Estimates, from a fitted model

For each compound: ML-estimated electron affinity [electronvolts]; ML-estimated melting point [K]
CsAg is 1.68 576
Cs3Be2Cl7 is 0.40 710
Tb2Se3 (terbium(III) selenide) is 4.41 1941
HgGePt2Se5 is 4.75 1069
GeH6CNCl3 is 2.88 358
TiIn3Sb3Se9S2 is 4.84 939
BaFe2Bi4S9 is 4.16 1182
AlI0.04Cl2.96 is 2.79 443
SbTiBr is 4.36 1058
LaHfNO2 is 1.70 2675
ScI3 is 3.81 1009
Ag2HgGeS4 is 4.64 1094
BaCu2GeTe4 is 4.12 1057
In2S0.75Se2.25 is 4.58 1148
GaHCON is 3.13 850
Zr5H7N9 is 2.72 1384
MgTeH2S is 2.52 652
CsK2P is 0.87 851
LiCa2Al(CN2)4 is 1.33 1249
Cs2Na4HfMnSb4 is 1.49 1046
SnH5GeI2.06Cl0.94N2 is 3.52 548